Estimated by a model fitted to DFT

Within estimated HSE06, a nearest-neighbor pair of a missing arsenic atom and zirconium in place of one gallium atom in In0.5Ga0.5As, with In and Ga in alternate (001) planes (the real alloy is mostly random) is found to have a charge-conserving binding energy for Zr_Ga(+1) + v_As(+1) + 2 e⁻ → Zr_Ga–v_As(0) of 0.31 eV.